formula, space group, theory, bulk modulus of elasticity [GPa]
LaZrTe3, Cmcm, ML-r2SCAN+rVV10, 62
BaPtBi, F-43m, ML-r2SCAN+rVV10, 59
Co8AuAs2, C2/m, ML-DFT-r2SCAN, 160
Y5Rh4Al4, C2/m, ML-DFT-r2SCAN, 94
Ti4Cu3Rh6Au, P1, ML-DFT-r2SCAN, 207
HfMn3AlNi, C2/m, ML-DFT-r2SCAN, 106
CaCu3Cr2Nb2O12, P-1, ML-r2SCAN+U, 199
Sc2Co3, Cmce, ML-DFT-r2SCAN, 115
La2GeSe, I41/amd, ML-DFT-r2SCAN, 63
Y2Ga2InAs, I4mm, ML-DFT-r2SCAN, 69
C34H22N6O14Cd4, P-1, ML-r2SCAN+rVV10, 25
GaYH3, C2/m, ML-r2SCAN+rVV10, 51
Si26C27P, F-43m, ML-DFT-r2SCAN, 236
V4Ta4Rh3, C2/m, ML-DFT-r2SCAN, 228
Fe3Bi2O4Br4, Cmce, ML-r2SCAN+U+rVV10, 37
Y3CBiN, P-3m1, ML-DFT-r2SCAN, 92
ThCo2GeB, I4mm, ML-DFT-r2SCAN, 154
Ca3Co7Ga2, R-3m, ML-DFT-r2SCAN, 94
Sr2ScGa11O20, Cm, ML-DFT-r2SCAN, 116
Pt8Al, I4/mmm, ML-DFT-r2SCAN, 262
RbNa2NbO4, I-42m, ML-DFT-r2SCAN, 46
K2GeTe2S, Imm2, ML-DFT-r2SCAN, 17
Yb3Sn5, Cmcm, ML-DFT-r2SCAN, 49
LaZrTaMo3, P21/m, ML-DFT-r2SCAN, 122
MgZn2Cu8Pd, C2/m, ML-DFT-r2SCAN, 136
AlHfTaO6, P-31c, ML-DFT-r2SCAN, 223
BaPb(BO3)2, R-3, ML-r2SCAN+rVV10, 84
Ba8Gd3As4O18, Pm-3m, ML-DFT-r2SCAN, 85
Ca2TiIrO6, Fm-3m, ML-DFT-r2SCAN, 204
PrCoS3, Cmcm, ML-r2SCAN+rVV10, 96
HfSbTe4, C2/m, ML-r2SCAN+rVV10, 25
Hf2Ta15C3, Pm, ML-DFT-r2SCAN, 213